Estimates, from a fitted model

compound | ML-estimated C_12 [GPa]
Rb3Gd9Co2F36: 40.6
SNbV: 116
K2Co2S3O12: 32.7
Ni0.8Pd0.2: 148
Lu0.2Gd0.8TaO4: 82
PtBr2: 20.3
Ti0.1Hf0.9B0.97: 87
Cu0.63Ni0.37: 132
tetragonal Cu5Bi3 (I4/mcm, no. 140): 60
Al0.8Co6.32As0.0704W0.8096: 166
CaAl3: 29.8
YbZnFe: 34.6
Ca0.98Ni0.02O2H2: 31.8
La3Ga2: 32.3
Ag0.2Na0.8I: 11.7
Ni7Pd: 150